Formula & Space group & Functional & Result \\
\hline
suzukiite (BaO$_{7}$Si$_{2}$V) & - & ML-r2SCAN+U shifted to the HSE06 gap & refractive index at a wavelength of 589 nm 1.7 \\
LiTbCoWO6 & P21 & ML-r2SCAN+U & VB1–VB2 splitting in the spin channel of the VBM 0.01 eV \\